Calculated results with some random noise added

At the approximate HSE06 level, an Al–N defect pair (Al_Hf–N_O) in monoclinic HfO2 shows a binding energy (positive if they attract) (Al_Hf(-1) + N_O(+4) → Al_Hf–N_O(+3)) of 3.09 eV.